Q: What does ML-r2SCAN+rVV10 give for the P_Ba + Ba_P antisite pair in Ba4SnP4 (P-43n, no. 218) (charge: 0)?
A: The formation energy of a close antisite pair is 4.92 eV.

Q: What does ML-r2SCAN give for the Ca_Si + Si_Ca antisite pair in Ca6Si5N2 (Pmmn, no. 59) (charge: 0)?
A: The formation energy of a close antisite pair is 3.38 eV.

Task: estimate the ML-r2SCAN result for the Al_Tc + Tc_Al antisite pair in Tc2AlC (P63/mmc, no. 194) (charge: 0).
Answer: formation energy of a close antisite pair 1.76 eV

Task: estimate the ML-r2SCAN result for the Sn_Sb + Sb_Sn antisite pair in SnSbF5 (Pbcm, no. 57) (charge: 0).
Answer: formation energy of a close antisite pair 1.06 eV

Q: What does ML-r2SCAN give for Fe and C on each other's sites in Ti3Fe3Cu4Ge3C (Pm-3m) (charge: 0)?
A: The formation energy of a close antisite pair is 2.46 eV.

Q: What does ML-r2SCAN give for the Ca_Al + Al_Ca antisite pair in Sr2CaAlO (P4/mmm, no. 123) (charge: 0)?
A: The formation energy of a close antisite pair is 2.64 eV.

Task: estimate the ML-r2SCAN+rVV10 result for the Ge_As + As_Ge antisite pair in GeAs (germanium arsenide) (P-1, no. 2) (charge: 0).
Answer: formation energy of a close antisite pair 0.84 eV

Task: estimate the ML-r2SCAN result for the Al_Si + Si_Al antisite pair in Pb2Al2Si2O9 (Pbcn, no. 60) (charge: 0).
Answer: formation energy of a close antisite pair 1.10 eV

Task: estimate the ML-r2SCAN+rVV10 result for the Ga_As + As_Ga antisite pair in ScGaAs2 (Pna21, no. 33) (charge: 0).
Answer: formation energy of a close antisite pair 2.17 eV

Q: What does ML-r2SCAN give for the Mg_Na + Na_Mg antisite pair in Na2MgO2 (Immm, no. 71) (charge: 0)?
A: The formation energy of a close antisite pair is 0.83 eV.

Task: estimate the ML-r2SCAN+rVV10 result for In and Sr on each other's sites in SrIn2Se4 (I422) (charge: 0).
Answer: formation energy of a close antisite pair 2.55 eV

Q: What does ML-r2SCAN give for the Cs_Sc + Sc_Cs antisite pair in Cs2Sc4O7 (P21/c, no. 14) (charge: 0)?
A: The formation energy of a close antisite pair is 3.85 eV.

Q: What does ML-r2SCAN give for the Cd_Sc + Sc_Cd antisite pair in YbCdSc (P63mc, no. 186) (charge: 0)?
A: The formation energy of a close antisite pair is 1.15 eV.

Q: What does ML-r2SCAN give for Si and Fe on each other's sites in Fe2Si7 (Pbam) (charge: 0)?
A: The formation energy of a close antisite pair is 2.87 eV.

Q: What does ML-r2SCAN give for the Al_W + W_Al antisite pair in AlW4S8 (F-43m, no. 216) (charge: 0)?
A: The formation energy of a close antisite pair is 3.00 eV.

Task: estimate the ML-r2SCAN+rVV10 result for the Sb_Bi + Bi_Sb antisite pair in BiSbTe3 (C2/m, no. 12) (charge: 0).
Answer: formation energy of a close antisite pair 0.01 eV

Task: estimate the ML-r2SCAN result for the K_Na + Na_K antisite pair in K9Na6Li3Mg2P58 (P3, no. 143) (charge: 0).
Answer: formation energy of a close antisite pair 0.02 eV

Q: What does ML-r2SCAN give for the C_H + H_C antisite pair in C4H3N3 (Pc, no. 7) (charge: 0)?
A: The formation energy of a close antisite pair is 0.49 eV.

Task: estimate the ML-r2SCAN result for the Nb_Ti + Ti_Nb antisite pair in TiNbInC (Ama2, no. 40) (charge: 0).
Answer: formation energy of a close antisite pair 0.29 eV

Task: estimate the ML-r2SCAN result for the As_Ni + Ni_As antisite pair in Sc2Ni12As7 (P-6, no. 174) (charge: 0).
Answer: formation energy of a close antisite pair 2.16 eV

Q: What does ML-r2SCAN give for the Nb_As + As_Nb antisite pair in BaSrNb4As4O22 (P1, no. 1) (charge: 0)?
A: The formation energy of a close antisite pair is 0.78 eV.

Q: What does ML-r2SCAN give for the Ge_Ir + Ir_Ge antisite pair in La6SiGe7Ir8 (Immm, no. 71) (charge: 0)?
A: The formation energy of a close antisite pair is 1.14 eV.

Q: What does ML-r2SCAN give for the Cs_O + O_Cs antisite pair in CsAs3O8 (C2/c, no. 15) (charge: 0)?
A: The formation energy of a close antisite pair is 5.23 eV.

Task: estimate the ML-r2SCAN result for the Ge_Si + Si_Ge antisite pair in GeSiO4 (P3121, no. 152) (charge: 0).
Answer: formation energy of a close antisite pair 0.05 eV